Estimates, from a fitted model

Caption: BiH2ClO2 unit cell. ML-estimated refractive index: 2.07.